At the ML-r2SCAN level, the interface between Ir3V and a-Al2O3 (remark: a learned potential made the glass) shows an unrelaxed work of separation of 1.84 J/m2.